ML-r2SCAN+rVV10 gives Sc2TeSe2 in Imm2 a valence-band hole effective mass of 0.4 mₑ.
ML-r2SCAN+rVV10 gives Ge4Te3Se in R3m a valence-band hole effective mass of 0.18 mₑ.
ML-r2SCAN+U predicts that rutile iron dioxide has a valence-band hole effective mass of 1.5 mₑ.
ML-r2SCAN+U gives LiNiPO4 (lithium nickel phosphate) in R-3, No. 148 a valence-band hole effective mass of 9 mₑ.
ML-r2SCAN+rVV10 predicts that BaLaCuTeS2 in C2/m has a valence-band hole effective mass of 0.9 mₑ.
ML-r²SCAN gives Li4Mo3S5 in P-1, No. 2 a valence-band hole effective mass of 2.1 mₑ.
ML-r²SCAN predicts that CaS2Zn in P42nm, No. 102 has a valence-band hole effective mass of 1.1 mₑ.
ML-r²SCAN predicts that La2N6Sr3U in C2/m, No. 12 has a valence-band hole effective mass of 1.3 mₑ.
ML-r2SCAN+rVV10 predicts that C13H15ClINO2 in P-1, No. 2 has a valence-band hole effective mass of 8 mₑ.
ML-r2SCAN+rVV10 gives Cs2I6LiRu in P-3m1, No. 164 a valence-band hole effective mass of 2.4 mₑ.
ML-r2SCAN+rVV10 predicts that Cl6Rb2ScTl in P21/c, No. 14 has a valence-band hole effective mass of 1.7 mₑ.
ML-r2SCAN+rVV10 gives B8H8S4 in Pnnm, No. 58 a valence-band hole effective mass of 1.4 mₑ.
ML-r²SCAN gives K4O3Pt in Pbca, No. 61 a valence-band hole effective mass of 21 mₑ.
ML-r²SCAN gives BeGe2O9Sr4 in P-421m, No. 113 a valence-band hole effective mass of 8 mₑ.
ML-r²SCAN predicts that GeO12S3Sr in R3c, No. 161 has a valence-band hole effective mass of 10 mₑ.
ML-r²SCAN gives Na3Sb (sodium antimonide) in P63/mmc, No. 194 a valence-band hole effective mass of 1.3 mₑ.